# Estimates from a network trained on simulations for materials that may not exist

formula, space group, method, high-frequency dielectric constant
F6In2V, #14, ML-HSE06, 3.34